Neural-network predictions for possibly hypothetical materials:

We ran ML-r2SCAN on Ca and Sb on each other's sites in Ca2Sb2O7 (space group P2/m) (charge: 0) and found that its formation energy of a close antisite pair is 3.62 eV. When the Th self-interstitial in monoclinic Li2ThMo2O10 (space group No. 15) (Δμ at the growth limit of lowest defect ΔH_f) is calculated with ML-r2SCAN with HSE06 band edges (remark: further charges may be stable), the defect formation energy with E_F halfway between the VBM and CBM is 2.37 eV. We ran ML-r2SCAN+rVV10 on Ta (110) bonded to CaWO4 (001) (remark: this method failed a lab check) and found that its work of separation is 1.93 J m⁻². When orthorhombic FeVTe5 (space group No. 63) is calculated with ML-r2SCAN+rVV10, the E_form is -0.21 eV atom⁻¹. We ran an ML model of the study of adsorption in HSE06+D4 (starting from r2SCAN+rVV10's structures) on a (31-1)-oriented monoclinic Y6TeSe3S2 surface (space group No. 12) and found that its O* adsorption energy ΔE_ads (hybrid DFT, HSE06+D4) is -1.39 eV. When a-In–As–Te (9 at.% In, 56 at.% As and 35 at.% Te) is calculated with ML-r2SCAN with HSE06's shift (remark: a learned potential made the glass; this method failed a lab check), the predicted band gap energy by the Tauc method is 0.69 eV. When 1L-GaS/TiSe2 is calculated with ML-r2SCAN+rVV10, the rigid work of separation is 0.25 J m⁻². When monoclinic Cu5GaO4 (space group No. 11) is calculated with ML-r2SCAN, the bulk elastic modulus is 109 GPa.